ML-HSE06+SOC gives In0.375Ga0.625As/In0.125Al0.875As on InP(001) (remark: this method failed a lab check) a barrier height for electrons going from In0.375Ga0.625As to In0.125Al0.875As of 0.70 eV.
ML-RPBE gives a (10-13)-oriented surface of trigonal TiTeS (space group P3m1, #156) a H adsorption energy (RPBE) of 0.24 eV.